# Surrogate-model predictions (not simulated directly)

| compound | symmetry | theory | bulk modulus B [GPa] |
|---|---|---|---|
| Be$_{3}$Mg$_{7}$S$_{8}$Se$_{2}$ | #156 | ML-r2SCAN meta-GGA | 74 |